Surrogate-model predictions

crystal, symmetry, method, result
Ni in the Au matrix (T = 800 K), -, ML-r²SCAN, ΔG_seg at grain boundaries -0.17 eV
HfO6SrTe, P312, ML-HSE06, optical permittivity ε_opt 3.21